ML estimates for materials that may not exist.

With ML-r²SCAN+rVV10 and r²SCAN, we obtain for trigonal ordered Ga0.75Al0.25Sb (P3m1, #156) a longitudinal d_max of 3 pC/N.

With ML-r2SCAN meta-GGA, we obtain for triclinic Sn3ZrO8 (P1, #1) a largest longitudinal open-circuit electric field per unit uniaxial stress of 13 mV m/N.

Calculations on Sr2Sb (I4/mmm) with ML-r²SCAN+rVV10 yield an imaginary part of the interband dielectric function at 2 eV of 4.2.

With ML-r2SCAN meta-GGA, we obtain for Y2ZrSi6Rh6 (P4/nmm) a reflectance at 450 nm of 45 %.

Calculations on tetragonal Cs2RbAsO4 (P-42m, #111) with ML-r2SCAN meta-GGA yield a vibrational free energy at 600 K of -149 meV atom⁻¹.

Calculations on NaInW2O8 (P2/c) with ML-r²SCAN+rVV10 yield an E-modulus of 119 GPa.

With ML-r2SCAN meta-GGA, we obtain for orthorhombic Ba2Ir2Si (Fdd2, #43) an atomisation energy per atom including spin-orbit effects of 4.9 eV per atom.

With ML-r2SCAN meta-GGA, we obtain for the (0 1 0) surface of triclinic C12H14IN6O2S (P-1, #2) an E − E_VBM of occupied surface states of 0.18 eV.